Estimates, from a fitted model

Table. ML-estimated E_g [eV].
Fe(TaO3)3: 2.54
ZnCd3Te2Br4: 2.60
In0.8Fe0.2Te0.99: 0.62
Sr3MgCd2As4: 1.13
Rb2SnI5.2Cl0.8: 1.39
ordered Al0.5Ga0.5Br2: 4.35
PrHoHBrO2: 4.34
Li2Sn0.75Ti0.25TeO6 (#34): 3.82